Estimated by a model fitted to DFT

{"compound": "Ca2AsI (0001) with a hexagonal MoS2 (0001) overlayer", "method": "estimated r2SCAN+rVV10", "interface separation energy [J/m^2]": 0.18}